Approximate values from a learned model for real and hypothetical materials.

Within ML-r2SCAN+U, a (10-14) slab of GaFeO₃ in R-3c, #167 is found to have a valence band maximum below the vacuum level of 6.78 eV.
The (511) surface of LaLu2ScTe6 in Cmc21 was studied in ML-r²SCAN, where its valence band maximum below the vacuum level equals 5.31 eV.
Within ML-r2SCAN+U, the (10-10) surface of HgMg3O4 in P63/mmc is found to have a valence band maximum below the vacuum level of 5.55 eV.
A (10-3) slab of CrTiTaO₆ in P2₁/c, #14 was studied in ML-r2SCAN+U, where its valence band maximum below the vacuum level equals 6.54 eV.